Estimated by a model fitted to DFT

We ran ML-r2SCAN+rVV10 on ZrMo2(100) [Fd-3m] grown on ZrPtGe(100) [Pnma] and found that its work of separation is 4 J/m2.
We ran ML-r2SCAN+rVV10 on Fm-3m CoSi2(111) on Pm-3m PrHg(111) and found that its work of separation is 2.6 J/m2.
We ran ML-r2SCAN+rVV10 on ZrN(100) [Fm-3m] grown on Sr4P2O(001) [I4/mmm] (remark: this method failed a lab check: work of separation) and found that its work of separation is 0.9 J/m2.
When TeO3(0001) [R-3c] grown on Y6WO12(10-11) [R-3] is calculated with ML-r2SCAN+rVV10, the work of separation is 2.3 J/m2.
When Ni3Si(100) [Pm-3m] grown on Ca(100) [Fm-3m] is calculated with ML-r2SCAN+rVV10, the work of separation is 2.6 J/m2.
When Ni3Sn4(001) [C2/m] grown on V3Ge(110) [Pm-3n] is calculated with ML-r2SCAN+rVV10, the work of separation is 3.6 J/m2.
We ran ML-r2SCAN+rVV10 on Cu3Au(110) [Pm-3m] grown on Gd2BiO2(101) [I4/mmm] and found that its work of separation is 1.5 J/m2.
We ran ML-r2SCAN+rVV10 on Pd(110) [Fm-3m] grown on ZrSi(010) [Cmcm] and found that its work of separation is 3.7 J/m2.
We ran ML-r2SCAN+rVV10 on Na2O(110) covered by Mg(0001) (remark: this method failed a lab check: a work of adhesion's change between two substrates) and found that its work of separation is 1 J/m2.
We ran ML-r2SCAN+rVV10 on CaZrO3(010) [Pnma] grown on Sr3Ti2O7(001) [I4/mmm] and found that its work of separation is 2.5 J/m2.
We ran ML-r2SCAN+rVV10 on GaN(10-10) [P63mc] grown on Ba4Sb2O(001) [I4/mmm] and found that its work of separation is 1.5 J/m2.
We ran ML-r2SCAN+rVV10 on P63/mmc Os(0001) on P3221 SiO2(10-11) (remark: this method failed a lab check: work of separation) and found that its work of separation is 2.6 J/m2.